Task: estimate the ML-r2SCAN meta-GGA result for Au₃Zr (space group I4/mmm).
Answer: C66 61.3 GPa

Q: What does ML-r2SCAN meta-GGA give for Rh₅RuZr₂B (space group I4mm)?
A: The C66 is 105.9 GPa.

Q: What does ML-r2SCAN meta-GGA give for In₄Pt₃TiBa₂ (space group P4̄m2)?
A: The C66 is 16.6 GPa.

Q: What does ML-r2SCAN meta-GGA give for BRuTe (space group Pmn21)?
A: The C66 is 64.4 GPa.

Task: estimate the ML-r2SCAN meta-GGA result for Zn2(SbO4)(OH) (space group P-1).
Answer: C66 42.2 GPa

Q: What does ML-r2SCAN meta-GGA give for ZrInCuS₃ (space group Cmcm)?
A: The C66 is 22.9 GPa.

Q: What does ML-r2SCAN meta-GGA give for Al₈Au₃Tb₃ (space group Immm)?
A: The C66 is 69.6 GPa.

Q: What does ML-r2SCAN meta-GGA give for Zr₄Mg₃Si₄ (space group Immm)?
A: The C66 is 88.0 GPa.

Task: estimate the ML-r2SCAN meta-GGA result for Ni2InSb (space group Pmmn).
Answer: C66 65.3 GPa

Task: estimate the ML-r2SCAN meta-GGA result for Ra3La4Ga3Cu2 (space group P-1).
Answer: C66 14.6 GPa

Q: What does ML-r2SCAN+U give for CaLa8Mg3O16 (space group P21)?
A: The C66 is 61.3 GPa.

Q: What does ML-r2SCAN meta-GGA give for Mg₂Si₅AlB₂ (space group P4/mbm)?
A: The C66 is 72.6 GPa.

Task: estimate the ML-r2SCAN meta-GGA result for Sc4PZn3 (space group P4/mmm).
Answer: C66 67.3 GPa

Q: What does ML-r2SCAN+U give for bilayer Ruddlesden–Popper La₃Ni₂O₇ (space group Cmcm)?
A: The C66 is 71.1 GPa.

Q: What does ML-r2SCAN meta-GGA give for Ta6Si2O9N2 (space group C2/c)?
A: The C66 is 123.1 GPa.

Task: estimate the ML-r2SCAN meta-GGA result for Sn₂RuCa₅ (space group Pbam).
Answer: C66 24.9 GPa

Task: estimate the ML-r2SCAN meta-GGA result for Cu₆In₃Al₉Mg₂Y₃Ge₂ (space group Cm).
Answer: C66 59.0 GPa

Task: estimate the ML-r2SCAN meta-GGA result for Mg₂Si₃O₈ (space group C2/m).
Answer: C66 54.7 GPa

Task: estimate the ML-r2SCAN meta-GGA result for N₅Al₄ (space group I4/mmm).
Answer: C66 112.4 GPa

Q: What does ML-r2SCAN meta-GGA give for ordered Ba₀.₃Ca₀.₇ (space group C2/m)?
A: The C66 is 9.7 GPa.

Task: estimate the ML-r2SCAN meta-GGA result for Hf5Mg3Zr2Ga4Ge18 (space group Pc).
Answer: C66 76.4 GPa

Q: What does ML-r2SCAN+rVV10 give for SnLa₃Te₂ (space group Immm)?
A: The C66 is 16.9 GPa.

Task: estimate the ML-r2SCAN meta-GGA result for KO2 (space group Pbca).
Answer: C66 14.9 GPa

Task: estimate the ML-r2SCAN meta-GGA result for MnCd₃S₄ (space group P2/c).
Answer: C66 33.4 GPa